Estimates for ideal, clean interfaces

rhombohedral Ti₈C₅ (011̄2) covered by orthorhombic ZrPtGe (100) was studied in ML-predicted r2SCAN+rVV10, where its ideal work of separation (W_sep) equals 2.97 J/m2. tetragonal Mn₂Au (110) covered by hexagonal Zr (101̄0) was studied in ML-predicted r2SCAN+rVV10, where its ideal work of separation (W_sep) equals 3.2 J/m2. Pm-3m BaNbO3(100) on P21/c Ca3WO6(001) was studied in ML-predicted r2SCAN+rVV10 (remark: this method failed a lab check: work of separation), where its ideal work of separation (W_sep) equals 2.83 J/m2. Within ML-predicted r2SCAN+rVV10, cubic Rb₂O (110) covered by orthorhombic PtGe₂ (110) (remark: this method failed a lab check: work of separation) is found to have an ideal work of separation (W_sep) of 1.04 J/m2. orthorhombic CsCuO (110) covered by rock-salt HoS (100) was studied in ML-predicted r2SCAN+rVV10 (remark: this method failed a lab check: work of separation), where its ideal work of separation (W_sep) equals 0.56 J/m2. Within ML-predicted r2SCAN+rVV10, orthorhombic Rh₂S₃ (100) covered by cubic Sc₃InN (100) (remark: this method failed a lab check: work of separation) is found to have an ideal work of separation (W_sep) of 3.22 J/m2. Within ML-predicted r2SCAN+rVV10, R-3m Y2C(10-14) on Ama2 Sr2SnS4(100) (remark: this method failed a lab check: work of separation) is found to have an ideal work of separation (W_sep) of 2.44 J/m2. Os (0001) deposited on HfSi (210) was studied in ML-predicted r2SCAN+rVV10 (remark: this method has passed no lab check, and failed one on pairs that react), where its separation work equals 4.63 J/m2. trigonal CaCd₂P₂ (0001) covered by bcc Na (110) was studied in ML-predicted r2SCAN+rVV10 (remark: this method failed a lab check: work of separation), where its ideal work of separation (W_sep) equals 0.67 J/m2. rhombohedral LiPb (112̄0) covered by orthorhombic LaRh (001) was studied in ML-predicted r2SCAN+rVV10, where its ideal work of separation (W_sep) equals 1.44 J/m2. Fm-3m Al(110) on F-43m BAs(110) was studied in ML-predicted r2SCAN+rVV10 (remark: this method failed a lab check: work of separation), where its ideal work of separation (W_sep) equals 1.69 J/m2. Within ML-predicted r2SCAN+rVV10, Fd-3m ZrMo2(100) on Pm-3m PdCu3(100) is found to have an ideal work of separation (W_sep) of 3.96 J/m2.